Surrogate-model predictions

{"formula": "cubic YMg(100)/fcc Cu(111) interface", "xc": "ML-estimated r²SCAN+rVV10", "ideal work of separation (W_sep) [J/m^2]": 2.74}
{"formula": "TiSi2(001) (Cmcm)/orthorhombic BeSiN2(010) interface", "xc": "ML-estimated r²SCAN+rVV10", "remark": "this method failed a lab check: work of separation", "ideal work of separation (W_sep) [J/m^2]": 1.81}
{"formula": "Pm-3m Ti3AlC(111) on I4/m CsAgO(101)", "xc": "ML-estimated r²SCAN+rVV10", "remark": "this method failed a lab check: work of separation", "ideal work of separation (W_sep) [J/m^2]": 0.97}
{"formula": "orthorhombic PtSi(100)/tetragonal BaTiO3(100) interface", "xc": "ML-estimated r²SCAN+rVV10", "remark": "this method failed a lab check: work of separation", "ideal work of separation (W_sep) [J/m^2]": 2.01}
{"formula": "cubic MgPd(111)/zinc-blende AlSb(111)A interface", "xc": "ML-estimated r²SCAN+rVV10", "remark": "this method failed a lab check: work of separation", "ideal work of separation (W_sep) [J/m^2]": 2.48}
{"formula": "cubic FeCo(110)/orthorhombic PdS2(001) interface", "xc": "ML-estimated r²SCAN+rVV10", "remark": "this method failed a lab check: work of separation", "ideal work of separation (W_sep) [J/m^2]": 1.81}
{"formula": "I4/mmm TiAl3(112) on P63/mmc CuAlO2(11-20)", "xc": "ML-estimated r²SCAN+rVV10", "remark": "this method failed a lab check: work of separation", "ideal work of separation (W_sep) [J/m^2]": 1.41}
{"formula": "Y(0001)/TiAl-terminated Ti3AlC(001)", "xc": "ML-estimated r²SCAN+rVV10", "remark": "this method has passed no lab check, and failed one on pairs that react", "separation work [J/m^2]": 2.49}
{"formula": "P4/nmm ZrSiSe(001) on P4/mbm RbAlF4(001)", "xc": "ML-estimated r²SCAN+rVV10", "remark": "this method failed a lab check: work of separation", "ideal work of separation (W_sep) [J/m^2]": 0.17}
{"formula": "AuCu3-type TmIn3(100)/tetragonal V3B2(100) interface", "xc": "ML-estimated r²SCAN+rVV10", "ideal work of separation (W_sep) [J/m^2]": 3.27}
{"formula": "tetragonal Ta2Ni(110)/hexagonal MoS2(0001) interface", "xc": "ML-estimated r²SCAN+rVV10", "remark": "this method failed a lab check: work of separation", "ideal work of separation (W_sep) [J/m^2]": 1.96}
{"formula": "β-Mo2N(101)/tetragonal ThOTe(001) interface", "xc": "ML-estimated r²SCAN+rVV10", "remark": "this method failed a lab check: work of separation", "ideal work of separation (W_sep) [J/m^2]": 1.58}